Ni$_2$In/Ge(110) stack by ML-r²SCAN → energy per unit interface area 0.04 J/m2
rhombohedral GaPtSi (space group R$\bar{3}$m, #166) by ML-r²SCAN → E$_f$ -0.57 eV atom⁻¹
SrSn$_{0.75}$Ti$_{0.25}$O$_3$/PbHf$_{0.5}$Sn$_{0.5}$O$_3$ interface, pseudomorphic on Ca$_{0.5}$Pb$_{0.5}$Zr$_{0.5}$Ge$_{0.5}$O$_3$(001) by an ML model of a dielectric-dependent hybrid with spin–orbit coupling (remark: this method failed a lab check) → band offset VBM(first layer) − VBM(second layer) -1.12 eV
SiGe (Ge fraction 0.09375)/GaAs interface, pseudomorphic on Ge(110) by ML-HSE06 with spin–orbit coupling (remark: this method failed a lab check) → band offset CBM(second layer) − CBM(first layer) 0.37 eV